Rough figures, taken from calculations and perturbed at random.

Approximate HSE06 hybrid DFT predicts the binding energy of the complex for neutral defects (isolated defects minus complex) for Be on Ga's site next to Zn on Ga's site in CuAu-I ordered InGaAs2 (P-4m2, an ordered alloy) to be about 0.33 eV.
If you need the binding energy of the complex for neutral defects (isolated defects minus complex) for a Ti-on-Zr substitution adjacent to a Sc-on-Zr substitution (TiZr–ScZr) in monoclinic ZrO2 (P21/c), approximate HSE06 hybrid DFT gives -0.6 eV.
The approximate HSE06 hybrid DFT result for the binding energy of the complex for neutral defects (isolated defects minus complex) of a magnesium divacancy (VMg–VMg) in B1 MgO (remark: v_Mg–v_Mg(0) can rearrange into a lower defect; the host may rearrange around v_Mg–v_Mg(0)) is 0.6 eV.
We report the approximate HSE06 hybrid DFT binding energy of the complex for neutral defects (isolated defects minus complex) for a F-on-N substitution adjacent to a B-on-Ga substitution (FN–BGa) in wurtzite GaN as about 1.30 eV.
Estimated binding energy of the complex for neutral defects (isolated defects minus complex) for Fe on Ga's site next to Hf on Ga's site in beta-Ga2O3 (C2/m) (approximate HSE06 hybrid DFT): about 1.53 eV.
Within the approximate HSE06 hybrid DFT approximation, the binding energy of the complex for neutral defects (isolated defects minus complex) for a La vacancy defect adjacent to a F-on-O substitution (VLa–FO) in rhombohedral LaAlO3 (R-3c) takes the value 5.59 eV.
In the approximate HSE06 hybrid DFT description of Sc on Mg's site next to interstitial H in MgO (Fm-3m), the binding energy of the complex for neutral defects (isolated defects minus complex) is about 4.00 eV.
Entry for a Ti-on-Si substitution adjacent to a Ge-on-Si substitution (TiSi–GeSi) in β-Si3N4: approximate HSE06 hybrid DFT binding energy of the complex for neutral defects (isolated defects minus complex) = about 0.55 eV.
What does approximate HSE06 hybrid DFT give for the binding energy of the complex for neutral defects (isolated defects minus complex) of Mg on Ti's site next to Mg on Ti's site in anatase TiO2 (I41/amd) (remark: the host may rearrange around Mg_Ti–Mg_Ti(0))? about 0.85 eV.
The approximate HSE06 hybrid DFT binding energy of the complex for neutral defects (isolated defects minus complex) for a Ge vacancy defect adjacent to a Si-on-Ge substitution (VGe–SiGe) in α-quartz GeO2 (P3121) (remark: Si_Ge–v_Ge(0) has rearranged away from the named sites; the host may rearrange around Si_Ge–v_Ge(0); Si_Ge–v_Ge can rearrange into a lower defect; v_Ge can rearrange into a lower defect) is 0.50 eV.
Our approximate HSE06 hybrid DFT estimate of the binding energy of the complex for neutral defects (isolated defects minus complex) for a substitutional N impurity adjacent to a substitutional Al impurity (NC–AlC) in cubic diamond (C) is 5.7 eV.
Turning to a H interstitial adjacent to a P-on-C substitution (H_i–P_C) in 4H-SiC, the approximate HSE06 hybrid DFT binding energy of the complex for neutral defects (isolated defects minus complex) amounts to 2.44 eV.
The binding energy of the complex for neutral defects (isolated defects minus complex) obtained with approximate HSE06 hybrid DFT for a substitutional P impurity adjacent to a substitutional Ga impurity (PGe–GaGe) in Ge-I is about 1.88 eV.
Result for Ge on Ga's site next to Mg on Ga's site in wurtzite GaN (P63mc), approximate HSE06 hybrid DFT level, binding energy of the complex for neutral defects (isolated defects minus complex): about 3.37 eV.
The approximate HSE06 hybrid DFT prediction for the binding energy of the complex for neutral defects (isolated defects minus complex) of Sn on Ge's site next to interstitial Li in diamond-cubic Ge (Fd-3m) is 0.30 eV.
If approximate HSE06 hybrid DFT is used for an oxygen divacancy (VO–VO) in theta-Al2O3, the resulting binding energy of the complex for neutral defects (isolated defects minus complex) is 0.09 eV.
Modelling a Mg-on-Ga substitution adjacent to a Cl-on-O substitution (MgGa–ClO) in beta-Ga2O3 (C2/m) with approximate HSE06 hybrid DFT, one finds that the binding energy of the complex for neutral defects (isolated defects minus complex) is about 3.9 eV.
